{"compound": "Ba3Mg8V(PO4)8", "space_group": "P-3", "method": "ML-PBE0", "estimated VBM–CBM gap [eV]": 4.5}
{"compound": "K3CeNp2P3O15", "space_group": "#15", "method": "ML-HSE06", "estimated VBM–CBM gap [eV]": 2.9}
{"compound": "Cd2SrMoO6", "space_group": "#225", "method": "ML-HSE06", "estimated VBM–CBM gap [eV]": 3.0}
{"compound": "Mn4P6N12Te", "space_group": "#160", "method": "ML-HSE06", "estimated VBM–CBM gap [eV]": 3.8}
{"compound": "Sr3Cd2Cu2PdO12", "space_group": "#164", "method": "ML-HSE06", "estimated VBM–CBM gap [eV]": 0.1}
{"compound": "YAs2Se6", "space_group": "#146", "method": "ML-HSE06", "estimated VBM–CBM gap [eV]": 0.0}
{"compound": "Sr4Al6CrO16", "space_group": "#119", "method": "ML-HSE06", "estimated VBM–CBM gap [eV]": 4.1}
{"compound": "HgIn2PaCl6", "space_group": "#5", "method": "ML-HSE06", "estimated VBM–CBM gap [eV]": 2.5}
{"compound": "RaAgSnAsS4", "space_group": "#5", "method": "ML-DD-r2SCANH with spin-orbit coupling", "estimated VBM–CBM gap [eV]": 2.2}
{"compound": "C10H12FNO3", "space_group": "#4", "method": "ML-HSE06", "estimated VBM–CBM gap [eV]": 5.0}
{"compound": "Sr3Cu2Sc2O5Se2", "space_group": "#139", "method": "ML-HSE06", "estimated VBM–CBM gap [eV]": 2.9}
{"compound": "RuOsTe2S2", "space_group": "#7", "method": "ML-HSE06", "estimated VBM–CBM gap [eV]": 0.7}
{"compound": "K2MgCdAs2", "space_group": "C2", "method": "ML-HSE06", "estimated VBM–CBM gap [eV]": 1.3}
{"compound": "SrCu2PdO4", "space_group": "Ama2", "method": "ML-HSE06", "estimated VBM–CBM gap [eV]": 2.3}
{"compound": "Ni9O14", "space_group": "R3", "method": "ML-HSE06", "estimated VBM–CBM gap [eV]": 1.7}
{"compound": "Rb3Er2PaBe2Cu2O11", "space_group": "#164", "method": "ML-HSEsol", "remark": "4f levels left out", "estimated VBM–CBM gap [eV]": 3.3}